Estimated by a model fitted to DFT

the Im-3m W(110)/P4/mbm V3B2(100) interface was studied in ML-predicted r2SCAN+rVV10, where its work of interfacial separation equals 5.9 J/m².
P63/mmc Tc(0001) on P6/mmm TiB2(0001) was studied in ML-predicted r2SCAN+rVV10, where its work of interfacial separation equals 5.8 J/m².
I41/amd ZrSiO4(100) on P-3m1 AgScSe2(10-10) was studied in ML-predicted r2SCAN+rVV10, where its work of interfacial separation equals 0.5 J/m².
P-4m2 Si3Ge(110) [diamond structure (100)] on Fm-3m TmN(100) was studied in ML-predicted r2SCAN+rVV10, where its work of interfacial separation equals 1.9 J/m².
Within ML-predicted r2SCAN+rVV10, Mg(0001)/Al-terminated Ta2AlC(0001) (211 MAX structure) (remark: this method has passed no lab check, and failed one on pairs that react) is found to have a work of separation (WoS) of 1.8 J/m².
Within ML-predicted r2SCAN+rVV10, the P-3m1 HfTe2(0001)/P63/mmc Sc2O2S(0001) interface (remark: this method failed a lab check: work of separation) is found to have a work of interfacial separation of 0.3 J/m².
the F-43m BP(110)/P-62m CaP(10-10) interface was studied in ML-predicted r2SCAN+rVV10, where its work of interfacial separation equals 1.6 J/m².
the Pm-3m Ti3AlN(111)/Fd-3m YNi2(100) interface was studied in ML-predicted r2SCAN+rVV10, where its work of interfacial separation equals 3.7 J/m².
the P6/mmm YSi2(10-11)/P4/mmm CuAu(110) interface was studied in ML-predicted r2SCAN+rVV10, where its work of interfacial separation equals 2.4 J/m².
P-3m1 Ti2O(01-11) on Fm-3m Au(100) was studied in ML-predicted r2SCAN+rVV10, where its work of interfacial separation equals 3.2 J/m².
Within ML-predicted r2SCAN+rVV10, the I41/amd YSi2(101)/P-421c Pd4S(100) interface is found to have a work of interfacial separation of 3.7 J/m².
the I4/mcm Ta2Ni(211)/F-43m CuI(110) interface was studied in ML-predicted r2SCAN+rVV10 (remark: this method failed a lab check: work of separation), where its work of interfacial separation equals 1.9 J/m².